# Surrogate-model predictions for real and hypothetical materials (not simulated directly)

TaIn3Pd8Pt4 in R3m
functional: ML-r2SCAN
plasma frequency ωp: 3.35 eV

LaPtZnGa2 in Immm
functional: ML-r2SCAN
bulk elastic modulus: 99 GPa

CaInSn2 in P4/mmm, (001) surface plane
functional: ML-r2SCAN
surface energy σ: 0.53 J m-2

A15 V3Ni
functional: ML-r2SCAN, quasi-harmonic to first order
mean linear thermal expansion coefficient at room temperature from r2SCAN: 7.3 ppm/K

Zr5GaSn3 in P63/mcm, (10-10) surface
functional: ML-r2SCAN
E_vac − EF: 4.32 eV

Y2Ni4PtAs3 in P-4m2
functional: ML-r2SCAN
formation energy from the elements: -0.82 eV/atom

CaAuGa3 in I4mm
functional: ML-r2SCAN
modulus of elasticity in shear: 28.0 GPa

In0.9Zn0.1O1.05N0.26/GaN gate stack
functional: ML-r2SCAN with hybrid band edges
remark: a learned potential made the glass; this method failed a lab check
conduction band offset (insulator relative to the semiconductor): -1.56 eV

ScY3S6 in R3
functional: ML-r2SCAN
optical dielectric constant: 6.00

Mg5Te4S in P3m1, for T = 300 K
functional: ML-r2SCAN+rVV10
monoisotopic lattice thermal conductivity: 6.8 W/(m·K)

R-3 Te4O9(0001) on I-42d CuGaS2(110)
functional: ML-r2SCAN+rVV10
remark: this method failed a lab check
work of separation (WoS): 0.44 J m-2

TaRhGa in Pnma, (101) surface
functional: ML-r2SCAN
E_vac − EF: 4.54 eV

Cu6SiGe2O12 in Imma
functional: ML-r2SCAN, quasi-harmonic to first order
mean linear thermal expansion coefficient at room temperature from r2SCAN: 7.2 ppm/K

Co(I) alloy at 550 K
functional: ML-r2SCAN
ΔG_seg at grain boundaries: -1.28 eV

InxAl1−xAs (x = 0.375)/InxGa1−xAs (x = 0.9375) heterojunction grown on GaAs(110)
functional: ML-HSE06 + spin-orbit coupling
remark: this method failed a lab check
valence band offset (first layer relative to the second layer): -0.53 eV

Ag4BiSe3S4 in P4/mmm, V_{Ag}^0, Ag-rich conditions
functional: ML-r2SCAN
defect formation energy: 0.52 eV

Al48Ge11SiO96 in C2/m
functional: ML-r2SCAN
electronic contribution to the dielectric constant from r2SCAN: 3.08

YGaTe2 in P2_1/m
functional: ML-HSE06, on the structure from r2SCAN+rVV10
HSE06 electronic dielectric constant: 13.6

a-Si0.51Zr0.49O0.8N0.8
functional: ML-r2SCAN with HSE06's shift
remark: a learned potential made the glass; this method failed a lab check
estimated optical band gap Eg from the Tauc plot: 3.54 eV

HfOSe in P4/nmm
functional: ML-r2SCAN
modulus of elasticity in shear: 75 GPa

F-43m AlSb(110) on P63/mmc MoSe2(0001), fit 2
functional: ML-r2SCAN+rVV10 with HSE06 band edges
valence band offset (film relative to the substrate): 0.25 eV

a-Si38Ga13Te49
functional: an ML model of a learned potential
density ρ: 4.33 g cm⁻³

Ru2TaIn in P4/mmm
functional: ML-r2SCAN
modulus of elasticity in shear: 108 GPa

KLiNb2O4 in P-4m2
functional: ML-r2SCAN
remark: without LO-TO splitting
highest phonon wavenumber at q = 0 (without LO–TO splitting): 709 cm^-1